Predictions of a model fitted to DFT for known or invented materials (not simulated directly):

CaSc2O4(001) contacted by Cu3Sn(001) / ML-r²SCAN+rVV10 with HSE06 band edges (remark: this method failed a lab check) / electron barrier 1.9 eV
AlO2H(100) contacted by PdTe2(0001) / ML-r²SCAN+rVV10 with HSE06 band edges (remark: this method failed a lab check) / electron barrier 4.5 eV
YOF(0001) contacted by hexagonal Co(0001) / ML-r²SCAN+rVV10 with HSE06 band edges (remark: this method failed a lab check) / electron barrier 2.9 eV
SnO2(101) contacted by CoPt(100), coincidence cell 2 / ML-r²SCAN+rVV10 with HSE06 band edges (remark: this method failed a lab check) / electron barrier 0.2 eV
Cmcm TiSi2(010) on I41/a BaWO4(001) / ML-r²SCAN+rVV10 with HSE06 band edges (remark: this method failed a lab check) / electron barrier 1.2 eV
tetragonal PbTiO3(100) contacted by Yb(110) / ML-r²SCAN+rVV10 with HSE06 band edges (remark: this method failed a lab check) / electron barrier 0.2 eV
AlInN2(010) [wurtzite (10-10)] contacted by Nb5Se4(100) / ML-r²SCAN+rVV10 with HSE06 band edges (remark: this method failed a lab check) / electron barrier 0.6 eV
Gd3NbO7(010) contacted by ZrPtGe(001) / ML-r²SCAN+rVV10 with HSE06 band edges (remark: this method failed a lab check; 4f levels left out) / electron barrier 1.2 eV
La2Hf2O7(110) contacted by Rh(111) / ML-r²SCAN+rVV10 with HSE06 band edges (remark: this method failed a lab check) / electron barrier 2.8 eV
LaRhO3(100) contacted by MnPt(101) / ML-r²SCAN+rVV10 with HSE06 band edges (remark: this method failed a lab check) / electron barrier 0.9 eV
cubic La2O3(110) contacted by Ti(0001) / ML-r²SCAN+rVV10 with HSE06 band edges (remark: this method failed a lab check) / electron barrier 0.7 eV
hexagonal CdSe(10-10) contacted by RhTe(10-11) / ML-r²SCAN+rVV10 with HSE06 band edges (remark: this method failed a lab check) / electron barrier 0.3 eV
rhombohedral LaAlO3(10-14) contacted by Ta4AlC3(0001) / ML-r²SCAN+rVV10 with HSE06 band edges (remark: this method failed a lab check) / electron barrier 1.0 eV
Si(111) contacted by TiAl(001), coincidence cell 2 / ML-r²SCAN+rVV10 with HSE06 band edges (remark: this method failed a lab check) / electron barrier 0.3 eV
CuBS2(101) contacted by Hf2Te(001) / ML-r²SCAN+rVV10 with HSE06 band edges (remark: this method failed a lab check) / electron barrier 1.4 eV
rhombohedral LaAlO3(10-14) contacted by Ni2B(110) / ML-r²SCAN+rVV10 with HSE06 band edges (remark: this method failed a lab check) / electron barrier 1.7 eV
BaAgP(10-12) contacted by BaPd(111) / ML-r²SCAN+rVV10 with HSE06 band edges (remark: this method failed a lab check) / electron barrier 0.4 eV
SrS(100) contacted by PdAs2(100) / ML-r²SCAN+rVV10 with HSE06 band edges (remark: this method failed a lab check) / electron barrier 2.0 eV
t-HfO2(001) contacted by TiN(100) / ML-r²SCAN+rVV10 with HSE06 band edges (remark: this method failed a lab check) / electron barrier 1.2 eV
InF3(0001) contacted by Ni2B(110) / ML-r²SCAN+rVV10 with HSE06 band edges (remark: this method failed a lab check) / electron barrier 1.1 eV
SnO(001) contacted by Mo2N(100) / ML-r²SCAN+rVV10 with HSE06 band edges (remark: this method failed a lab check) / electron barrier -0.2 eV
Ag2BaSnS4(001) contacted by TiN(100) / ML-r²SCAN+rVV10 with HSE06 band edges (remark: this method failed a lab check) / electron barrier 0.1 eV
InGaZnO4(11-20) contacted by Ac(111) / ML-r²SCAN+rVV10 with HSE06 band edges (remark: this method failed a lab check) / electron barrier -0.2 eV
tetragonal GeO2(100) contacted by Dy(10-10) / ML-r²SCAN+rVV10 with HSE06 band edges (remark: this method failed a lab check; 4f levels left out) / electron barrier -0.2 eV
Im-3m W(110) on Pnma Tl2BeF4(100) / ML-r²SCAN+rVV10 with HSE06 band edges (remark: this method failed a lab check) / electron barrier 2.1 eV
MgWO4(010) contacted by Ni(111) / ML-r²SCAN+rVV10 with HSE06 band edges (remark: this method failed a lab check) / electron barrier 0.7 eV
CdZnTe2(001) [zincblende (100)] contacted by Pt(100), coincidence cell 3 / ML-r²SCAN+rVV10 with HSE06 band edges (remark: this method failed a lab check) / electron barrier 1.0 eV
AlInP2(100) [zincblende (110)] contacted by NiSi2(111) / ML-r²SCAN+rVV10 with HSE06 band edges (remark: this method failed a lab check) / electron barrier 1.0 eV
GaSb(110) contacted by Pd5B2(100) / ML-r²SCAN+rVV10 with HSE06 band edges (remark: this method failed a lab check) / electron barrier 0.5 eV
Pm-3m FeCo(110) on I23 Bi12SiO20(110), fit 2 / ML-r²SCAN+rVV10 with HSE06 band edges (remark: this method failed a lab check) / electron barrier 1.4 eV
Cu2ZnSnSe4(100) contacted by HfB2(10-11) / ML-r²SCAN+rVV10 with HSE06 band edges (remark: this method failed a lab check) / electron barrier 0.2 eV
GaP(110) contacted by HoS(100) / ML-r²SCAN+rVV10 with HSE06 band edges (remark: this method failed a lab check; 4f levels left out) / electron barrier 1.4 eV